Neural-network predictions for known or invented materials (not calculations).

Formula; Method; Interface dipole [eV]
film of I-42m Cu₂ZnSiTe₄(103) on Fd-3m Ge(100); ML-r²SCAN+rVV10; 0.2
film of P-3m1 ThCu₂P₂(0001) on I4₁/amd ScPO₄(100); ML-r²SCAN+rVV10; 0.1
film of Fm-3m SrS(100) on Pnnm FeSe₂(101); ML-r²SCAN+rVV10; -0.7
film of I4/mmm In(110) on Pmc2₁ AlInN₂(100) [wurtzite (11-20)], fit 3; ML-r²SCAN+rVV10; 0.0
I4/mmm Bi2O2Te(101) on R-3m KPrTe2(10-14); ML-r²SCAN+rVV10; -0.5
film of P4₁2₁2 SiO₂(001) on P4bm Ba₂TiSi₂O₈(100); ML-r²SCAN+rVV10; 2.9
film of R-3m Bi(0001) on P3₂21 SiO₂(10-11), fit 2; ML-r²SCAN+rVV10; -2.6
film of P6₃/mmc C(0001) on P2₁/c TaON(100); ML-r²SCAN+rVV10; -0.7
film of P4₂/mnm SnO₂(100) on F-43m TiPtGe(110); ML-r²SCAN+rVV10; 1.5
film of Im-3m Na(100) on P-6m2 InSe(0001); ML-r²SCAN+rVV10; -2.0
film of R-3m RbLuO₂(0001) on R-3m Bi₂Se₃(0001); ML-r²SCAN+rVV10; -3.1
film of R-3c AlF₃(10-14) on P3₂21 SiO₂(01-11), fit 3; ML-r²SCAN+rVV10; 0.5
film of Fd-3m La₂Zr₂O₇(110) on Pnma GdScO₃(100); ML-r²SCAN+rVV10; -0.3
film of P-6m2 WC(10-10) on R-3 CaPdF₆(01-12); ML-r²SCAN+rVV10; -1.2
film of P-3m1 MgCl₂(0001) on C2/m ZnV₂O₆(001); ML-r²SCAN+rVV10; -0.2
P3121 Te(10-10) on I4/mmm K2HgO2(001); ML-r²SCAN+rVV10; 1.4